Output of a DFT surrogate for real and hypothetical materials (not simulated directly)

1. Ti-Co-Au compound Ti5Co4Au [P4/mmm, No. 123]: ML-r2SCAN reflectance at the dip 44.7 %
2. Ag2ZnAl [Pmm2]: ML-r2SCAN reflectance at the dip 67.0 %